compound	space group	functional	estimated energy gap [eV]
orthorhombic Be$_2$Li$_{11}$SeCl$_{13}$	Pmmn	ML-DD-r2SCANH with spin-orbit coupling	7.39